Machine-learning estimates, not calculations

{"compound": "YB2(11-20) [P6/mmm]/LiPb(10-11) [R-3m] interface", "method": "ML-estimated r2SCAN+rVV10", "work of separation [J/m^2]": 1.54}
{"compound": "Cmce Ga(001) on R-3m Bi2Te3(0001)", "method": "ML-estimated r2SCAN+rVV10", "remark": "this method failed a lab check: work of separation", "work of separation [J/m^2]": 0.5}